Estimated by a model fitted to DFT

cubic Ca3SnO(100) grown on tetragonal AcOBr(001) by estimated r2SCAN+rVV10 => work of interfacial separation 0.24 J m-2
hexagonal YB2(10-11) grown on cubic Fe4N(111) by estimated r2SCAN+rVV10 => work of interfacial separation 3.96 J m-2
hexagonal Sc5Ge3(0001) grown on tetragonal ZnF2(100) by estimated r2SCAN+rVV10 (remark: this method failed a lab check: work of separation) => work of interfacial separation 1.76 J m-2
orthorhombic TiGe2(010) grown on hexagonal CuS(0001) by estimated r2SCAN+rVV10 => work of interfacial separation 1.23 J m-2
tetragonal FePt(001) grown on rock-salt TbAs(100) by estimated r2SCAN+rVV10 => work of interfacial separation 2.76 J m-2
P63/mmc NiSb(10-10) on Cmcm ZrSi2(010) by estimated r2SCAN+rVV10 => work of interfacial separation 2.11 J m-2
triclinic In4Sn3O12(001) grown on cubic LuNiSb(110) by estimated r2SCAN+rVV10 => work of interfacial separation 2.32 J m-2
orthorhombic Pd3S(110) grown on tetragonal WB(001) by estimated r2SCAN+rVV10 => work of interfacial separation 3.03 J m-2
tetragonal MoSi2(110) grown on α-Ti3AlC2(0001) by estimated r2SCAN+rVV10 => work of interfacial separation 4.69 J m-2
P-3m1 SnS2(0001) on P3121 Te(10-10) by estimated r2SCAN+rVV10 => work of interfacial separation 0.23 J m-2
β-Mo2N(100) grown on monoclinic HfO2(10-1) by estimated r2SCAN+rVV10 (remark: this method failed a lab check: work of separation) => work of interfacial separation 1.52 J m-2
cubic YIr2(100) grown on spinel MgSc2S4(100) by estimated r2SCAN+rVV10 (remark: this method failed a lab check: work of separation) => work of interfacial separation 2.39 J m-2